Estimates for ideal, clean interfaces

According to estimated r2SCAN+rVV10, an orthorhombic Ni2Si (001)/cubic Nb3Ge (110) junction has a work of separation of 4.49 J/m².